SiO2–B2O3–ZrO2 glass (80.4 mol% SiO2, 8.7 mol% B2O3, 10.9 mol% ZrO2) / ML-r2SCAN+rVV10 (remark: a learned potential made the glass) / density 2.4 g cm⁻³
Al22S78 glass (at.%) / ML-r2SCAN+rVV10 (remark: a learned potential made the glass) / density 2.2 g cm⁻³